# Surrogate-model predictions

We ran ML-r²SCAN+rVV10 on Ni(111) in contact with RuB$_{2}$(210) (remark: this method failed a lab check) and found that its work of separation is 3.92 J/m².
We ran ML-r²SCAN on Sc$_{2}$Ga$_{3}$ (I4/mmm) and found that its bulk modulus is 84 GPa.
When NiSnS$_{4}$ (P$\bar{1}$) is calculated with ML-HSE06, the electronic permittivity is 8.6.
We ran ML-r²SCAN on a (110)-oriented surface of SrAlO(PO$_{4}$) (P2$_{1}$/c) (from the bulk band edges) and found that its ionization energy is 7.74 eV.
We ran ML-r²SCAN on Rb$_{13}$Mg$_{2}$ZnBr$_{4}$Cl$_{15}$ (Fm$\bar{3}$m) and found that its electronic permittivity by r2SCAN is 2.36.
When Na2Ni3Mo4O16 (P1) is calculated with ML-r²SCAN, the predicted band gap is 2.41 eV.
When K$_{5}$Na$_{3}$Ta$_{3}$Pa$_{5}$O$_{24}$ (P1) is calculated with ML-DD-r²SCANH with spin-orbit coupling, the predicted band gap is 5.46 eV.
We ran ML-r²SCAN on Hf3Ti2Sn2 (C2/m) and found that its predicted band gap is 0.00 eV.
We ran ML-r²SCAN on Ti$_{2}$ZnFe$_{3}$Sn$_{2}$BiO$_{15}$ (P1) (temperature: 300) and found that its mean lattice thermal conductivity with one isotope of each element at 300 K by the Boltzmann equation in r2SCAN is 3.4 W/(m K).
We ran ML-r²SCAN+rVV10 with HSE06 band edges on monolayer GaS on NiSi2(110) (remark: this method failed a lab check) and found that its electron barrier is 1.08 eV.
When Rh$_{4}$NiSi (P4/mcc) is calculated with ML-r²SCAN, the phonon-limited resistivity at 300 K is 35.1 μΩ cm.
When PbP$_{2}$S$_{6}$ (Fdd2) is calculated with ML-r²SCAN+rVV10 (remark: without LO-TO splitting), the top optical phonon is 628 cm-1.
We ran ML-r²SCAN+rVV10 on Cu(001) on YPO4(100) (zircon structure) (remark: this method failed a lab check) and found that its work of separation is 0.79 J/m².
When BaMg$_{2}$Pd$_{3}$ (P6/mmm) is calculated with ML-r²SCAN, the plasma frequency is 4.79 eV.
When Sr$_{2}$SnO$_{3}$F$_{2}$ (P3) is calculated with ML-r²SCAN, the shear modulus is 40.1 GPa.
When BaSrTi$_{2}$O$_{6}$(100) [I4mm] [perovskite (110)] on SiC(111)B [F$\bar{4}$3m] is calculated with ML-r²SCAN+rVV10 (remark: this method failed a lab check), the work of separation is 2.51 J/m².
We ran ML-r²SCAN on the (011) surface of AgRhP2O7 (P21/c) and found that its ionization energy is 6.23 eV.
When SrCu$_{6}$Si$_{2}$ (P4/mmm) is calculated with ML-r²SCAN, the predicted band gap is 0.00 eV.
We ran ML-r²SCAN on Hf$_{5}$NaZn$_{6}$ (Cmmm) and found that its energy of formation is -0.14 eV/atom.
When a P$_{Se}$ center in CuGaTeSe (Cc) is calculated with ML-DD-RSH-CAM (remark: further charges may be stable), the transition level above valence band (0/-1) is 0.15 eV.
When a GaSb$_{0.9375}$As$_{0.0625}$/In$_{0.625}$Al$_{0.1875}$Ga$_{0.1875}$As$_{0.375}$Sb$_{0.625}$ heterostructure on Al$_{0.5}$Ga$_{0.5}$Sb(001) is calculated with ML-HSE06+SOC (remark: this method failed a lab check), the electron barrier from the first layer into the second is -0.19 eV.
We ran ML-r²SCAN+rVV10 on amorphous strontium boron aluminum oxynitride (Sr$_{0.77}$B$_{0.19}$Al$_{0.04}$O$_{0.811}$N$_{0.203}$) (remark: a learned potential made the glass) and found that its Young's modulus is 52.1 GPa.
When a-Ge–Te–Se–S (21 at.% Ge, 25 at.% Te, 43 at.% Se and 11 at.% S) is calculated with ML-r²SCAN with HSE06's shift (remark: a learned potential made the glass; this method failed a lab check), the predicted Tauc gap is 1.23 eV.
We ran ML-r²SCAN+rVV10 with HSE06 band edges on P63/mmc NbSe2(0001) on C2/c LuNbO4(010) (remark: this method failed a lab check) and found that its electron barrier is 2.44 eV.